Predictions of a model fitted to DFT for materials that may not exist (not calculations):

Li₂Al₂O(ScO₃)₂ (space group P3̄1c)
functional: ML-r²SCAN
electron mass (in the ab plane): 1.1 m_e

Mg2GeTe4 (space group I-42m)
functional: ML-r²SCAN+rVV10
electron mass (in the ab plane): 0.6 m_e

In4HgGeTeS4 (space group I-42d)
functional: ML-r²SCAN+rVV10
electron mass (in the ab plane): 0.10 m_e

TlAg₂AlS₄ (space group I4̄)
functional: ML-r²SCAN
electron mass (in the ab plane): 0.19 m_e

Gd2In6Ni7O19 (space group I4/mmm)
functional: ML-r²SCAN+U
electron mass (in the ab plane): 0.3 m_e

BiYMoO₆ (space group P3̄1c)
functional: ML-r²SCAN
electron mass (in the ab plane): 0.9 m_e

Cs₂Sr₄Te₅ (space group P3̄m1)
functional: ML-r²SCAN+rVV10
electron mass (in the ab plane): 0.4 m_e

CsBaUO₄ (space group I4mm)
functional: ML-r²SCAN
electron mass (in the ab plane): 2.0 m_e